Neural-network predictions for possibly hypothetical materials

[ML-DFT-r2SCAN] a-Si0.62Sr0.28Mg0.1O1.62 (remark: a learned potential made the glass): formation energy = -3.06 eV/atom
[ML-r²SCAN+rVV10 with HSE06 band edges] 1L-α-In2Se3 (tetrahedral In down)/Ti2CCl2 (remark: this method failed a lab check): electron barrier = 0.72 eV
[ML-DFT-r2SCAN] F6Mg2Mn(10-13) surface (No. 164): ionization energy = 6.28 eV
[ML-DFT-r2SCAN] AgB2HfO6 (No. 2): hole mass = 3.7 m_e
[ML-DFT-r2SCAN] GeO3Ru (No. 8): plasma frequency = 1.47 eV
[ML-RPBE] Pd8Zn2Zr(20-1) surface (No. 12): adsorption energy of CH3 by RPBE = 0.84 eV
[ML-DFT-r2SCAN] Ca4Mo6O19(110) surface (No. 197): surface energy = 0.82 J/m2
[ML-r²SCAN+rVV10] a-Si0.41La0.29Ti0.21W0.09O1.945 (remark: a learned potential made the glass): density = 4.42 g/cm³
[ML-DFT-r2SCAN] B2Co5Sc2Sn (No. 127): shear modulus = 111 GPa
[ML-DFT-PBEsol] AlO2Rb(10-14) surface (No. 166): ionization energy = 3.37 eV
[ML-DFT-r2SCAN] BCRe2SiY4(111) surface (No. 10): adsorption energy of H2O by r2SCAN = -1.11 eV
[an ML model of a dielectric-dependent hybrid with spin–orbit coupling] β-Al1.5Ga0.5O3/β-In2O3 on β-In0.25Ga1.75O3(−201) (remark: this method failed a lab check): electron barrier from the first layer into the second = -2.05 eV
[ML-HSE06 with spin–orbit coupling] In0.0625Ga0.9375As/Al0.9375Ga0.0625As0.0625P0.9375 on GaAs(001) (remark: this method failed a lab check): hole barrier from the first layer into the second = 0.87 eV
[ML-r²SCAN+rVV10] a-Te0.89B0.11O1.945 (remark: a learned potential made the glass): density = 5.40 g/cm³
[ML-DFT-r2SCAN] diamond(100)–MoSi2 interface: interface energy = 4.58 J/m²
[ML-r²SCAN+rVV10] Rh5Mn8 (C2/m), (310) surface: surface energy = 2.29 J/m2
[ML-r²SCAN+rVV10] a-Ge0.31Sb0.37Se0.32 (remark: a learned potential made the glass): Young's modulus = 32.3 GPa
[ML-r²SCAN+rVV10] ordered Mg0.2Cd0.8Te(100) surface (No. 82): ionization energy = 5.67 eV
[ML-r²SCAN+U] InMnO6Re (No. 11): mean electron effective mass = 2.10 m_e
[ML-DFT-r2SCAN] Al5Ti(10-10) surface (No. 182): surface energy = 1.32 J/m2
[ML-r²SCAN with HSE06 band edges] Cd2SeTe(001)–Nb4N5 interface (remark: this method failed a lab check): electron barrier = 0.09 eV
[ML-r²SCAN with HSE06 band edges] columbite-type MgNb2O6, Nb self-interstitial (remark: further charges may be stable): transition level above valence band (+1/0) = 3.93 eV
[ML-r²SCAN with hybrid band edges] a-Lu0.8Zn0.2O1.4 on a GaN substrate (remark: a learned potential made the glass; this method failed a lab check): electron barrier = 0.92 eV
[ML-r²SCAN+rVV10] amorphous Ge43Sb8Se49 (remark: a learned potential made the glass): density = 4.87 g/cm³
[ML-r²SCAN+U] Mg2BO3 (Immm): bulk modulus = 150 GPa
[ML-r²SCAN+U] CeKO12P4(10-1) surface (No. 14), from the bulk band edges: ionization energy = 5.77 eV
[ML-r²SCAN+rVV10] Pb(111) deposited on LiF(001) (remark: this method failed a lab check): work of separation = 0.25 J/m²
[ML-r²SCAN+rVV10] a-Si0.41La0.24B0.2Ba0.15O1.63 (remark: a learned potential made the glass): density = 4.06 g/cm³
[an ML model of a dielectric-dependent hybrid with spin–orbit coupling] β-AlGa0.75In0.25O3/β-Ga2O3 heterostructure, (010) orientation, at the in-plane lattice constant of β-Al1.25Ga0.75O3 (remark: this method failed a lab check): hole barrier from the first layer into the second = -0.03 eV
[ML-r²SCAN+U and HSE06] GeLi2Mn2O5 (No. 36): static dielectric constant = 7.5
[ML-DFT-r2SCAN] amorphous SiO2/HfO2 with an oxide layer of 75% Ag and 25% Sm (remark: a learned potential made the glass; this method failed a lab check; the HfO2 is largely crystalline): threshold shift = -0.882 V
[ML-DFT-HSE06] amorphous As79Sc15La6 oxide (remark: a learned potential made the glass): predicted gap with tail states = 4.63 eV